To the reader: each result here is what a machine-learned model estimates the named functional would give, not a calculation or measurement. Some random noise has been added.

Estimated work of separation (relaxed separated slabs minus the joined interface, per unit area, with the impurity on its preferred side) for the interface between CuAu(101) and ZnF2(110) (rutile structure) containing 3.2 Cl atoms per square nanometre (remark: not checked against measurements) (ML-estimated r2SCAN): 0.4 J/m².
The interfacial work of separation (both surfaces relaxed, impurity retained by the one that binds it more strongly) obtained with ML-estimated r2SCAN for an overlayer of Bi(0001) on WO3(-101) (monoclinic tungsten trioxide structure) with O at a coverage of 0.50 ML at the buried interface (remark: not checked against measurements) is 0.2 J/m².
The short answer is that the ML-estimated r2SCAN+rVV10 relaxed work of separation (cost per unit area of detaching the film, with the impurity on the more favourable face) for Al(111) in contact with calcium hexaboride-type LaB6(111) across an interface containing a sheet density of 9.0e14 F atoms per cm² (remark: this method has passed no lab check, and failed one on pairs that react) is about 0.8 J/m2.
The relaxed film-substrate work of separation that ML-estimated r2SCAN assigns to the TiN(001)-on-ThO2(111) (fluorite structure) interface carrying B at 6.3 atoms per nm² (remark: not checked against measurements) is 0.80 J/m2.
ML-estimated r2SCAN+rVV10 puts the film-substrate work of separation (including relaxation, with the impurity remaining on the surface where it is more stable) for the Pb(001)/β-YF3-type YF3(001) junction incorporating Mg at an areal density of 11.5 nm^-2 (remark: this method failed a lab check: a work of adhesion's change between two substrates) at 1.03 J/m².
Modelling the interface between CuZn(110) and CuAl2-type Ni2B(101) containing 0.56 ML of O (remark: not checked against measurements) with ML-estimated r2SCAN, one finds that the relaxed work of separation (impurity left on the energetically preferred surface) is 0.9 J/m².
The relaxed work of separation (impurity left on the energetically preferred surface) for Ag(111) deposited over B at an areal density of 12.3 nm^-2 on RuO2(101) (rutile structure) (remark: not checked against measurements), according to ML-estimated r2SCAN, is 0.8 J/m2.
With exchange and correlation described by ML-estimated r2SCAN+rVV10, the relaxed film-substrate work of separation for the interface between Bi(0001) and Mo-ended rhombohedral MoB2-type MoB2(0001) containing F at 11.2 atoms per nm² (remark: this method has passed no lab check, and failed one on pairs that react) is 0.3 J/m2.
Result for Al-ended 211 MAX-type Ti2AlC(0001) coated with Sr(111), with an amount of Zr equivalent to 1.29 ML at the boundary (remark: this method has passed no lab check, and failed one on pairs that react), ML-estimated r2SCAN+rVV10 level, work of adhesion (energy per area to part the interface into relaxed surfaces, leaving the impurity where the energy is lower): 1.4 J/m².
Property: relaxed interfacial work of separation; system: B-type pentoxide-type Nb2O5(111) coated with Pt(111), with 3.0 F atoms per square nanometre at the boundary (remark: not checked against measurements); ML-estimated r2SCAN value: 0.6 J/m².
Entry for the NiAl(110)/Si-ended CoSi(111) (FeSi structure) stack with a sheet density of 1.1e15 B atoms per cm² between the layers (remark: this method has passed no lab check, and failed one on pairs that react): ML-estimated r2SCAN+rVV10 relaxed work of separation (impurity left on the energetically preferred surface) = 2.9 J/m2.
Method: ML-estimated r2SCAN+rVV10; property: relaxed work of separation (impurity left on the energetically preferred surface); structure: the Ca(001)/β-gallia-type Ga2O3(100) boundary decorated with an amount of S equivalent to 0.83 ML (remark: this method failed a lab check: a work of adhesion's change between two substrates); value: 1.42 J/m2.
Applied to Rh(001) on scheelite-type BaWO4(001) with C impurities at 1.4e15 cm⁻² where the two meet (remark: not checked against measurements), ML-estimated r2SCAN gives the relaxed work of separation as about 0.1 J/m2.
For the relaxed interfacial work of separation of the Pd(111)/HfO2(210) (polar orthorhombic hafnia structure) stack with 0.81 ML of H between the layers (remark: this method failed a lab check: a work of adhesion's change between two substrates), ML-estimated r2SCAN+rVV10 yields 1.0 J/m².
